ML-r2SCAN predicts that the NaPtAlO$_{4}$(101) surface [Imma] has a surface energy γ of 1.46 J m⁻².
ML-r2SCAN gives the Ru$_{4}$AlSi$_{3}$(110) surface [P4/mmm] a surface energy γ of 2.07 J m⁻².
an ML model of the study of adsorption in HSE06 (starting from r²SCAN's structures) gives the PuGa$_{7}$(111) surface [Fm$\bar{3}$m] a HSE06 adsorption energy of H$_{2}$O of -0.53 eV.
ML-GW (G0W0@r²SCAN) predicts that Zn4TeSeS2 [I-42m] has a predicted band gap E$_{g}$ of 2.81 eV.
ML-r2SCAN gives Ba$_{3}$Mg$_{7}$Ti$_{14}$Be$_{21}$Sn$_{2}$ [P$\bar{4}$m2] a ΔE$_{f}$ of -0.15 eV/atom.
ML-r2SCAN gives the (010) surface of Ca2CuF8 [C2/m] a VBM depth below vacuum of 8.51 eV.
ML-r²SCAN+rVV10 gives cubic YbHg (100) deposited on M-LiTa$_{3}$O$_{8}$ (110) (remark: this method failed a lab check) an ideal work of separation (W$_{sep}$) of 2.12 J m⁻².
ML-r²SCANh predicts that K$_{3}$VO$_{4}$ [Pmn2$_{1}$] has a high-frequency dielectric constant of 2.48.